Formula	Symmetry	Functional	Direct absorption onset at α = 10 μm⁻¹ [eV]
La4ZnCd3Si8O24	C2/c	ML-r2SCAN+U shifted to the HSE06 gap	3.89
C10H17In3O5	P-1	ML-r2SCAN+rVV10 shifted to the HSE06 gap	5.18
trigonal MgGa2Cl8	P-3, #147	ML-r2SCAN+rVV10 shifted to the HSE06 gap	6.30
C4H14N2O7S2Mg	P-1	ML-r2SCAN+rVV10 shifted to the HSE06 gap	7.08
orthorhombic VCrPb6O12	Cmc21, #36	ML-r2SCAN shifted to the HSE06 gap	3.61
hexagonal V7Cr7Ge10Se3O28	P-6m2, #187	ML-r2SCAN+rVV10 shifted to the HSE06 gap	2.52
Na6OSBr2	Fm-3m	ML-r2SCAN shifted to the HSE06 gap	4.73
monoclinic NH4BiCl4	P21, #4	ML-r2SCAN+rVV10 shifted to the HSE06 gap	4.41
trigonal K3NaLaUSe6	P3, #143	ML-r2SCAN+rVV10 shifted to the HSE06 gap	2.91
triclinic C13H9N2F3ReS	P-1, #2	ML-r2SCAN+rVV10 shifted to the HSE06 gap	2.70
Li2Ni3PO8	R-3	ML-r2SCAN+U shifted to the HSE06 gap	2.38
monoclinic C12H16N4O6S	P21, #4	ML-r2SCAN+rVV10 shifted to the HSE06 gap	4.55
tetragonal GeGa2O4	P4122, #91	ML-r2SCAN shifted to the HSE06 gap	4.33
Zn2SiO4	Fddd	ML-r2SCAN+rVV10 shifted to the HSE06 gap	6.04
hexagonal TaSi2Sb2	P63/mmc, #194	ML-r2SCAN shifted to the HSE06 gap	1.36
CsNa2AsO4	I-42m	ML-r2SCAN shifted to the HSE06 gap	6.62
Sr2Ba3Bi4	P21/c	ML-r2SCAN+rVV10 shifted to the HSE06 gap	1.35
Ba3Sr3N2Cl6	C2/m	ML-r2SCAN+rVV10 shifted to the HSE06 gap	3.76
triclinic ordered Te0.75Se0.75S0.5AsAu	P-1, #2	ML-r2SCAN+rVV10 shifted to the HSE06 gap	1.75
C26H24Cl6N2Se2Pt	P-1	ML-r2SCAN+rVV10 shifted to the HSE06 gap	3.28
rhombohedral K3Tl3SnO8	R-3m, #166	ML-r2SCAN shifted to the HSE06 gap	3.74
rhombohedral Ta2B3Pd2NO10	R-3, #148	ML-r2SCAN shifted to the HSE06 gap	3.11
orthorhombic TlMnF3	Imma, #74	ML-r2SCAN+U shifted to the HSE06 gap	5.36
monoclinic CH8I3O4PS	C2/c, #15	ML-r2SCAN+rVV10 shifted to the HSE06 gap	3.34
monoclinic SrAuF5	C2/c, #15	ML-r2SCAN+U shifted to the HSE06 gap	5.61
cubic ordered Mg0.75Cd0.25NiO2	Fd-3m, #227	ML-r2SCAN+U shifted to the HSE06 gap	4.84
ZnLaIn2O6	P2	ML-r2SCAN+U shifted to the HSE06 gap	1.44
CsSbClF3	I-42m	ML-r2SCAN shifted to the HSE06 gap	5.06
Na2H2O	C2/c	ML-r2SCAN shifted to the HSE06 gap	5.97
orthorhombic SrLa2GeN4	Cmcm, #63	ML-r2SCAN shifted to the HSE06 gap	3.03
monoclinic HfZr4SnN6O27	Pc, #7	ML-r2SCAN+rVV10 shifted to the HSE06 gap	5.88
NaLi3Bi4Pb4O12	Cc	ML-r2SCAN+rVV10 shifted to the HSE06 gap	3.61